Estimates for ideal, clean interfaces

ThNi2(10-10)/ZnSiAs2(110) stack; ML-r2SCAN+rVV10 (remark: this method failed a lab check: work of separation); work of separation: 3.3 J/m²
Pm-3m MgAg(100) on Fm-3m Al(110); ML-r2SCAN+rVV10; work of separation: 1.9 J/m²
LaNi2(110)/AgCoO2(0001) stack; ML-r2SCAN+rVV10 (remark: this method failed a lab check: work of separation); work of separation: 3.8 J/m²
Fe(111)/NbAs(001) stack; ML-r2SCAN+rVV10; work of separation: 4.9 J/m²
BeAl2O4(100)–Fe(110) interface; ML-r2SCAN+rVV10 (remark: this method failed a lab check: a work of adhesion's change between two substrates); work of separation: 1.8 J/m²
RuO2(101)/BaI2(001) stack; ML-r2SCAN+rVV10 (remark: this method failed a lab check: work of separation); work of separation: 0.7 J/m²
HfC(100)/TiSi2(111) (Fddd) stack; ML-r2SCAN+rVV10; work of separation: 2.4 J/m²
Pt2Ge(10-10)/NiSb(10-10) stack; ML-r2SCAN+rVV10; work of separation: 2.1 J/m²